Crystal  Symmetry  Theory  Electron–LO-phonon coupling constant αe
ordered Ba0.5Sr0.5LaMgAsO6  P42/nnm  ML-r²SCAN  2.29
ordered Mg0.25Cd0.75Se  Cmmm  ML-r²SCAN  0.73
RbZn2GaTe4  I-42m  ML-r²SCAN  0.61
LiBa3TaO6  R-3c  ML-r²SCAN  3.33
ZnAl4As4Te  I-4  ML-r2SCAN+rVV10 and r2SCAN  0.282
ordered ScAgTe1.5S0.5  Cm  ML-r2SCAN+rVV10 and r2SCAN  0.96
Mn(IO3)4  P21  ML-r²SCAN  4.0
α-Bi(SeO3)Cl  -  ML-r²SCAN  4.7
C6H8BrNO  P21/c  ML-r²SCAN  5.3
BaErLiTeS2  Cmcm  ML-r2SCAN+rVV10 and r2SCAN  1.81
strontium phosphate (Sr3(PO4)2)  R-3m  ML-r²SCAN  3.42
RbHfF5  P21/c  ML-r²SCAN  9.3